Estimates for ideal, clean interfaces

cubic Rh2P(100)/rhombohedral LaCuO3(01-12) interface by ML-estimated r2SCAN+rVV10 → work of separation 4 J/m²
cubic ZrW2(100)/orthorhombic ZrSi2(010) interface by ML-estimated r2SCAN+rVV10 → work of separation 5.3 J/m²
orthorhombic Mo2C(010)/orthorhombic Ca2Al2O5(010) interface by ML-estimated r2SCAN+rVV10 (remark: this method failed a lab check: work of separation) → work of separation 2.2 J/m²
tetragonal In(001)/hexagonal Pt2B(10-10) interface by ML-estimated r2SCAN+rVV10 → work of separation 2.2 J/m²
tetragonal InGaSb2(100) [zincblende (110)]/hexagonal LiO(10-12) interface by ML-estimated r2SCAN+rVV10 → work of separation 1 J/m²
cubic Co2MnAl(100)/cubic ErMg(110) interface by ML-estimated r2SCAN+rVV10 → work of separation 3.4 J/m²
Pb(001) coating on Sr-terminated SrZrO3(101) (orthorhombic perovskite structure) by ML-estimated r2SCAN+rVV10 (remark: this method failed a lab check: a work of adhesion's change between two substrates) → work of separation 0.6 J/m²
cubic InP(100)/cubic Cu3TaSe4(100) interface by ML-estimated r2SCAN+rVV10 → work of separation 0.9 J/m²
P213 CoSi(100) on Pm-3m VTc(100) by ML-estimated r2SCAN+rVV10 → work of separation 5.1 J/m²
Be(0001) coating on PtCoO2(11−20) (delafossite structure) by ML-estimated r2SCAN+rVV10 (remark: this method has passed no lab check, and failed one on pairs that react) → work of separation 3.1 J/m²
orthorhombic Pt3Ge2(001)/orthorhombic Cu2CdSiS4(010) interface by ML-estimated r2SCAN+rVV10 (remark: this method failed a lab check: work of separation) → work of separation 0.6 J/m²
cubic ZnCr2O4(100)/cubic RuSe2(100) interface by ML-estimated r2SCAN+rVV10 → work of separation 1.7 J/m²
tetragonal Cu2CdSnTe4(001)/tetragonal BaTiO3(100) interface by ML-estimated r2SCAN+rVV10 → work of separation 0.5 J/m²
W(110) coating on WO3(010) (monoclinic tungsten trioxide structure) by ML-estimated r2SCAN+rVV10 (remark: this method failed a lab check: a work of adhesion's change between two substrates) → work of separation 1.9 J/m²
tetragonal Cr5B3(001)/cubic YAg(100) interface by ML-estimated r2SCAN+rVV10 → work of separation 3.6 J/m²
hexagonal Mo2GaC(0001)/hexagonal Ti3AlC2(0001) interface by ML-estimated r2SCAN+rVV10 → work of separation 5.7 J/m²
Pnma ZrGe(010) on Pm-3m FeNi3(100) by ML-estimated r2SCAN+rVV10 → work of separation 3.9 J/m²
Os(0001) on Ta2B(101) (CuAl2 structure) by ML-estimated r2SCAN+rVV10 (remark: this method has passed no lab check, and failed one on pairs that react) → work of separation 5.3 J/m²
hexagonal Hf2S(0001)/cubic Co2MnSi(211) interface by ML-estimated r2SCAN+rVV10 → work of separation 4.2 J/m²
cubic Sr3BiN(110)/orthorhombic ZrO2(110) interface by ML-estimated r2SCAN+rVV10 → work of separation 1.6 J/m²
cubic ZnS(110)/tetragonal CuInTe2(110) interface by ML-estimated r2SCAN+rVV10 → work of separation 0.2 J/m²
I4/mmm WSi2(001) on Fm-3m KBr(110) by ML-estimated r2SCAN+rVV10 (remark: this method failed a lab check: work of separation) → work of separation 0.4 J/m²
cubic YZn(111)/rhombohedral Ti2O3(0001) interface by ML-estimated r2SCAN+rVV10 → work of separation 3 J/m²
orthorhombic Y3Ge5(001)/cubic NdZn(110) interface by ML-estimated r2SCAN+rVV10 → work of separation 2 J/m²